{"formula": "rhombohedral Mg₂ZnTeSe₆", "sg": "R3, rhombohedral", "xc": "ML-DFT-r2SCAN", "ε_∞": 10.1}
{"formula": "Au(111) [Fm3̄m] deposited on Pd₂Si(112̄1) [P6̄2m]", "xc": "ML-r2SCAN+rVV10", "remark": "this method failed a lab check", "separation work [J m⁻²]": 2.56}
{"formula": "orthorhombic intermetallic Pd₈CuAl₂", "sg": "Amm2, orthorhombic", "xc": "ML-DFT-r2SCAN", "predicted E_g [eV]": 0.00}
{"formula": "Co(0001) bonded to HfO₂(110) (polar orthorhombic hafnia structure)", "xc": "ML-r2SCAN+rVV10", "remark": "this method failed a lab check", "ideal work of separation (W_sep) [J m⁻²]": 1.76}